Properties predicted by machine learning for real and hypothetical materials:

CuBRh3W21S50 [#1] by ML-r²SCAN => formation energy -0.76 eV/atom
Rb6MgSe4 [#186], (10-10) surface, from the bulk band edges by ML-r²SCAN+rVV10 => ionization energy 2.83 eV
CaBiGaB2O7 [#1] by ML-r²SCAN => hole mass 3.02 m_e
CoCr2Se4 [C2/m] by ML-r²SCAN+rVV10 => mean electron effective mass 2.72 m_e
ordered Cd0.5Zn0.5O [#115] by ML-r²SCAN and r²SCAN+rVV10 => electronic permittivity 5.77
β-Al1.25In0.25Ga0.5O3/β-Al1.25Ga0.75O3 on β-Al0.75Ga1.25O3(010) by an ML model of a dielectric-dependent hybrid+SOC (remark: this method failed a lab check) => hole barrier from the first layer into the second -0.07 eV
Si/In0.25Al0.125Ga0.625As, strained to Si0.125Ge0.875 (110) by ML-HSE06+SOC (remark: this method failed a lab check) => hole barrier from the first layer into the second -0.20 eV
La3Cu3Zn8 [#71] by ML-r²SCAN => predicted band gap 0.00 eV
Tl(0001) on corundum-structured In2O3(11−20) by ML-r²SCAN+rVV10 with HSE06 band edges => electron barrier -0.57 eV
SrCa3O4 [P-1] by ML-r²SCAN => mean electron effective mass 0.60 m_e
CaZn5In2Mo [#115] by ML-r²SCAN => phonon-limited resistivity at 300 K 39.9 μΩ cm
PmDy2Sn3Pt15 [#44] by ML-r²SCAN (remark: 4f levels left out) => predicted band gap 0.00 eV
AcAlF6 [#166], (01-18) surface by ML-r²SCAN+rVV10 => ionization energy 9.08 eV
Ga5P3Se3 [Pmm2], neutral Se vacancy, Se-rich by ML-r²SCAN => formation energy 1.84 eV
Tm3Co6Al2 [#229] by ML-r²SCAN => bulk modulus 107 GPa
Hf2TiAgC [#123], (100) surface by ML-r²SCAN => surface energy 2.09 J/m2
KPrTe2(10-11) with a PtS(112) overlayer by ML-r²SCAN+rVV10 (remark: this method failed a lab check) => work of separation 0.89 J/m²
Bi2Te3(0001)/VFeSb(110) heterojunction by ML-r²SCAN+rVV10 with HSE06 band edges => valence offset (film less substrate) -0.15 eV
InxGa1−xAs (x = 0.75)/InP, strained to InP (110) by ML-HSE06+SOC (remark: this method failed a lab check) => hole barrier from the first layer into the second 0.54 eV
Sn0.48In0.22Zn0.17Zr0.13O1.72 glass by ML-r²SCAN+rVV10 (remark: a learned potential made the glass) => Young's modulus 120 GPa
In(101) on LiAlO2(100) by ML-r²SCAN+rVV10 (remark: this method failed a lab check) => work of separation 0.36 J/m²
HgSbS [#198], (211) surface by ML-RPBE => adsorption energy of O by RPBE 1.19 eV
Ni3Sn4/InAlAs2(110) contact by ML-r²SCAN with HSE06 band edges (remark: this method failed a lab check) => electron barrier 0.62 eV
amorphous Ga70Sb18Al12 oxide by ML-r²SCAN+rVV10 (remark: a learned potential made the glass) => Young's modulus 122 GPa